Neural-network predictions for possibly hypothetical materials.

| crystal | symmetry | case | method | result |
|---|---|---|---|---|
| Ba2Gd(BO3)2Cl | P21/m | (101) surface, from the bulk band edges | ML-r²SCAN | valence band maximum below the vacuum level 5.55 eV |
| monolayer arsenene supported on TiC(100) | - | - | ML-r2SCAN+rVV10 | work per unit area to rigidly separate the interface 0.63 J m-2 |